1. Mo₇PdSe₂S₁₄ (space group P1): ML-r²SCAN+rVV10 shear modulus 28 GPa
2. amorphous Si60Ca18B14Mg8 oxide: ML-r²SCAN with HSE06's shift (remark: a learned potential made the glass; this method failed a lab check) estimated Tauc gap 6.8 eV